| crystal | space group | theory | elastic constant C$_{66}$ [GPa] |
|---|---|---|---|
| Ca3TaNb2Rh6 | C2/m | ML-r²SCAN | 50.4 |
| La$_{2}$Ag$_{3}$ZnIn$_{4}$ | P$\bar{4}$m2 | ML-r²SCAN | 24.3 |
| C$_{22}$H$_{26}$CdN$_{4}$O$_{6}$ | C2 | ML-r²SCAN+rVV10 | 5.5 |
| C$_{2}$Cl$_{8}$As$_{4}$O$_{6}$Cd | P$\bar{1}$ | ML-r²SCAN+rVV10 | 5.8 |
| MgZn$_{2}$TeO$_{6}$ | C2/c | ML-r²SCAN | 38.6 |
| SrRuB | P4/nmm | ML-r²SCAN+rVV10 | 72.4 |
| Dy$_{4}$Ga$_{15}$Rh$_{4}$O$_{5}$ | Pm | ML-r²SCAN | 54.9 |
| Ni3Ag | I-4 | ML-r²SCAN | 72.5 |